Predictions of a model fitted to DFT for known or invented materials

With ML-r2SCAN shifted to the HSE06 gap, we obtain for Ce3MnBiS7 (space group #173) a predicted E_onset − E_g of 0.046 eV.
With ML-r2SCAN+rVV10 shifted to the HSE06 gap, we obtain for RbTl3Br4 (space group #65) a predicted E_onset − E_g of 0.081 eV.